{"formula": "CuZnScO₃", "sg": "P4/mmm", "case": "calculated at 300 K", "xc": "ML-r²SCAN", "anharmonic phonon line width in % of frequency (heat-capacity-weighted average)": 3.3}
{"formula": "Sc3Al5Zn3S15", "sg": "P1", "case": "at 300 K", "xc": "ML-r²SCAN", "anharmonic phonon line width in % of frequency (heat-capacity-weighted average)": 1.7}
{"formula": "HgCdS₂", "sg": "Pmn2₁", "case": "calculated at 300 K", "xc": "ML-r²SCAN", "anharmonic phonon line width in % of frequency (heat-capacity-weighted average)": 5.1}
{"formula": "CsLiSO₃·2H₂O", "sg": "Cm", "case": "calculated at 300 K", "xc": "ML-r²SCAN", "anharmonic phonon line width in % of frequency (heat-capacity-weighted average)": 7.9}
{"formula": "Sr₁₅Zn₃Cd₂Ge₅Se₃₀", "sg": "Pmn2₁", "case": "calculated at 300 K", "xc": "ML-r²SCAN", "anharmonic phonon line width in % of frequency (heat-capacity-weighted average)": 3.3}
{"formula": "SnSi₂S₆", "sg": "R3", "case": "calculated at 300 K", "xc": "ML-r2SCAN+rVV10", "anharmonic phonon line width in % of frequency (heat-capacity-weighted average)": 1.3}
{"formula": "NaYO2", "sg": "R-3m", "case": "at 300 K", "xc": "ML-r²SCAN", "anharmonic phonon line width in % of frequency (heat-capacity-weighted average)": 2.2}
{"formula": "MgTlV(AsO₄)₂Br₂", "sg": "P-1", "case": "calculated at 300 K", "xc": "ML-r2SCAN+U", "anharmonic phonon line width in % of frequency (heat-capacity-weighted average)": 4.5}
{"formula": "TlScS2", "sg": "R-3m", "case": "at 300 K", "xc": "ML-r2SCAN+rVV10", "anharmonic phonon line width in % of frequency (heat-capacity-weighted average)": 4.1}
{"formula": "AlFeBi₂Te₆", "sg": "R3m", "case": "calculated at 300 K", "xc": "ML-r2SCAN+rVV10", "anharmonic phonon line width in % of frequency (heat-capacity-weighted average)": 3.3}
{"formula": "Bi7TaO16", "sg": "P-1", "case": "at 300 K", "xc": "ML-r²SCAN", "anharmonic phonon line width in % of frequency (heat-capacity-weighted average)": 4.8}
{"formula": "SrAl₄O₇", "sg": "Pmn2₁", "case": "calculated at 300 K", "xc": "ML-r²SCAN", "anharmonic phonon line width in % of frequency (heat-capacity-weighted average)": 3.4}
{"formula": "RbHoCaTe₃", "sg": "Cmcm", "case": "calculated at 300 K", "xc": "ML-r2SCAN+rVV10", "anharmonic phonon line width in % of frequency (heat-capacity-weighted average)": 2.1}
{"formula": "Na₁₂ScIn₃O₁₂", "sg": "P-1", "case": "calculated at 300 K", "xc": "ML-r2SCAN+U", "anharmonic phonon line width in % of frequency (heat-capacity-weighted average)": 3.2}
{"formula": "Ce₃MnGaO₇", "sg": "P6₃", "case": "calculated at 300 K", "xc": "ML-r²SCAN", "anharmonic phonon line width in % of frequency (heat-capacity-weighted average)": 3.3}
{"formula": "Hf₂BS₄N", "sg": "P2/m", "case": "calculated at 300 K", "xc": "ML-r²SCAN", "anharmonic phonon line width in % of frequency (heat-capacity-weighted average)": 1.6}